compound, space group, theory, direct contribution to the absorption coefficient at 589 nm [per μm]
H5P7Ra8Sr3, P-1, ML-r2SCAN+rVV10 shifted to the HSE06 gap, 4
Ag2Cl6InRb, R-3, ML-r2SCAN+rVV10 shifted to the HSE06 gap, 0
Sc2Te6Tl2U, C2/m, ML-r2SCAN+rVV10 shifted to the HSE06 gap, 9
C15H13N3, P-1, ML-r2SCAN+rVV10 shifted to the HSE06 gap, 0
AgPS4Sr, I-4, ML-r2SCAN+rVV10 shifted to the HSE06 gap, 0
MgO4ScY, P-1, ML-r2SCAN+U shifted to the HSE06 gap, 0
B2BeMgO7Si, R3, ML-r2SCAN shifted to the HSE06 gap with spin–orbit coupling, 0
Cl6CrInMg, P312, ML-r2SCAN+U+rVV10 shifted to the HSE06 gap, 0
CeLi2P2, P-3m1, ML-r2SCAN shifted to the HSE06 gap, 27
Ca3MgI4Br4, Imm2, ML-r2SCAN+U+rVV10 shifted to the HSE06 gap, 0
Ca2LiO4Tl, I-42m, ML-r2SCAN shifted to the HSE06 gap, 0
CsPuHF6, P1, ML-r2SCAN+rVV10 shifted to the HSE06 gap, 0
C23H38N2O, C2, ML-r2SCAN+rVV10 shifted to the HSE06 gap, 0
B11H15OSTa3, P-1, ML-r2SCAN+rVV10 shifted to the HSE06 gap, 1
RbMgF3, P63/mmc, ML-r2SCAN+rVV10 shifted to the HSE06 gap, 0
F4IrN3NbTe, R3m, ML-r2SCAN+rVV10 shifted to the HSE06 gap, 1